# Learned estimates of DFT results for known or invented materials

Ag3Bi4Cl22Fr6Na (P-1) by ML-r2SCAN+SOC => spin splitting of the valence band 0.00 meV
YPO4 (I41/acd) by ML-DFT-r2SCAN => ZPE 90 meV/atom
AlBiPb2S5 (Cmc21), at 300 K by ML-DFT-r2SCAN => κ-weighted median phonon speed 1.39 km/s
Ti3Fe8Ge (R3m) by ML-DFT-r2SCAN => ρλ along the worst axis 23.8 ×10⁻¹⁶ Ω m²
C8H20Cu3N2O14P4 (P-1) by ML-r2SCAN+rVV10 => ZPE 193 meV/atom
K2NiF5 (P4/mmm) by ML-DFT-HSE06 => estimated direct band gap 3.92 eV
Mo4V2Ge3C3 (C2/c) by ML-DFT-r2SCAN => smallest intraband plasma frequency 3.38 eV
CuMgP2 (Cmcm) by ML-DFT-r2SCAN => λ_dip (reflectance) 487 nm
Ca4Rh3Zn (Pmm2) by ML-DFT-r2SCAN => smallest intraband plasma frequency 2.06 eV
Ca5Mo3F (I4/mcm) by ML-DFT-r2SCAN => transport spin polarization P_t -12 %
IrNiRh2 (P-1) by ML-DFT-r2SCAN => colour parameter L* 90.3
AlCoGa4 (C2/m) by ML-DFT-r2SCAN => interband part of Im ε(ω) at a photon energy of 1.5 eV 35.8
Ba6La2Pt5Si4Sn (P4/nmm) by ML-DFT-r2SCAN => energy of the lowest plasmon mode 10.8 eV
C3H10HgI3N (P21/c) by ML-r2SCAN+SOC => r2SCAN+SOC band gap 2.41 eV
B2KO6Sb (P21/c) by ML-r2SCAN+SOC => CB spin-splitting coefficient α 0.0000 eV Å
AlF3 (R-3c) by ML-DFT-r2SCAN => volume 10.7 Å3/atom